The (102) facet of ordered Zn0.5Mg0.5SiN2 in No. 82 was studied in ML-r2SCAN meta-GGA, where its surface energy equals 2.42 J/m².
Sb in Ni at 450 K was studied in ML-r2SCAN meta-GGA, where its free energy of segregation to grain boundaries equals -0.76 eV.
K2BaSiTe4 in No. 148 was studied in ML-evGW0, where its predicted band gap equals 3.26 eV.
Within ML-r²SCAN+rVV10, Na(110) on MoC(10−11) (tungsten carbide structure) (remark: this method failed a lab check) is found to have a work of separation of 1.22 J/m².
BaTi3O7 in Pnma was studied in ML-r2SCAN meta-GGA, where its bulk modulus equals 75 GPa.
Co–Ta–Fe–B amorphous alloy (70 at.% Co, 8 at.% Ta, 7 at.% Fe and 15 at.% B) was studied in ML-r2SCAN meta-GGA (remark: a learned potential made the glass), where its formation energy equals 0.02 eV/atom.
InHf3N2 in No. 194 was studied in ML-r²SCAN, quasi-harmonic to first order, where its mean linear thermal expansion at 300 K by r2SCAN equals 7.7 10⁻⁶/K.
amorphous silicon tantalum zinc oxynitride (Si0.62Ta0.32Zn0.06O1.094N0.671) was studied in ML-r²SCAN with HSE06's shift (remark: a learned potential made the glass; this method failed a lab check), where its predicted Tauc gap equals 3.70 eV.